Estimated by a model fitted to DFT

Task: estimate the ML-estimated HSE06 result for a Ti atom occupying an Al site beside a Ta atom occupying an Al site in alpha-Al2O3 (R-3c) (remark: shallow levels aren't counted).
Answer: ε(-2/-3) − E_V 7.82 eV